crystal & symmetry & system & theory & result \\
\hline
cubic Ba4Te2Sn & Fd-3m & at 300 K & ML-r2SCAN+rVV10 & 100 × κC/(κP + κC) 7.3 \\
hexagonal Ca3SiO5 & P63mc & - & ML-r2SCAN meta-GGA & universal elastic anisotropy (AU) 0.128 \\